ML-r2SCAN predicts that Fe₂In₉Cr [P4/mmm] has an imaginary part of the dielectric constant due to interband transitions at 2 eV of 28.4.

ML-r2SCAN predicts that MgMnCo₃Ni₃Te₄As₄ [Amm2] has an imaginary part of the dielectric constant due to interband transitions at 2 eV of 16.5.

ML-r2SCAN+rVV10 gives TlSbSe [Cmcm] an imaginary part of the dielectric constant due to interband transitions at 2 eV of 10.7.

ML-r2SCAN predicts that Sc₂NCu₂ [I4mm] has an imaginary part of the dielectric constant due to interband transitions at 2 eV of 12.2.

ML-r2SCAN predicts that SrZnAl [C2/m] has an imaginary part of the dielectric constant due to interband transitions at 2 eV of 20.1.

ML-r2SCAN+rVV10 predicts that InGeTe₃ [P2₁/m] has an imaginary part of the dielectric constant due to interband transitions at 2 eV of 14.8.

ML-r2SCAN gives Mo6AuC2S [C2/m] an imaginary part of the dielectric constant due to interband transitions at 2 eV of 24.9.

ML-r2SCAN predicts that YMn₂GaGe₂ [Pmc2₁] has an imaginary part of the dielectric constant due to interband transitions at 2 eV of 20.5.

ML-r2SCAN predicts that Co₃Ir₂Ga₆ [P-3m1] has an imaginary part of the dielectric constant due to interband transitions at 2 eV of 16.1.

ML-r2SCAN gives ScMg₂GdCu₂Au₂ [P-4m2] an imaginary part of the dielectric constant due to interband transitions at 2 eV of 7.3.

ML-r2SCAN gives Y₅Pt₂Bi [I4/mcm] an imaginary part of the dielectric constant due to interband transitions at 2 eV of 12.2.

ML-r2SCAN+rVV10 gives NbSe₅ [Cmcm] an imaginary part of the dielectric constant due to interband transitions at 2 eV of 8.9.